compound; space group; system; functional; remark; result
orthorhombic La2TiO5; -; Mg incorporated on the La sublattice (MgLa); ML-r2SCAN with HSE06 band edges; further charges may be stable; ε(1−/0) − Ev 1.1 eV
Mg/4H-SiC(0001) interface; -; -; ML-r2SCAN with HSE06 band edges; this method failed a lab check; n-type Schottky barrier 1.1 eV
Cd2PdPuS6; P63/mmc; -; ML-DFT (r2SCAN); -; effective hole mass 1.7 mₑ
SiAs2Se4; Pbcn; -; ML-DFT (r2SCAN); -; r2SCAN-calculated ε_inf 9